Learned estimates of DFT results for materials that may not exist (not first-principles results):

[ML-r²SCAN] La2PdP3 (P21/c): mean atomic volume = 22.4 Å³/atom